copper aluminum sulfide [I$\bar{4}$2d]; ML-HSE06; ion-clamped dielectric constant: 5.45
CaO$_{6}$Sr$_{2}$W [Fm$\bar{3}$m]; ML-HSE06; ion-clamped dielectric constant: 3.79
Cs$_{3}$I$_{9}$Lu$_{2}$ [P$\bar{3}$m1]; ML-r2SCAN and r2SCAN+rVV10; ion-clamped dielectric constant: 3.61
AgH$_{20}$C$_{42}$N$_{9}$ [P$\bar{1}$]; ML-HSE06; ion-clamped dielectric constant: 4.85
CuF$_{6}$SnZn [P$\bar{3}$1c]; ML-HSE06; ion-clamped dielectric constant: 2.89
F$_{4}$INaO [P2$_{1}$]; ML-HSE06; ion-clamped dielectric constant: 2.22
Ac$_{4}$LuSc$_{3}$Se$_{12}$ [P2]; ML-HSE06; ion-clamped dielectric constant: 7.22
Mg3SbN [Pm-3m]; ML-r2SCAN; ion-clamped dielectric constant: 10.4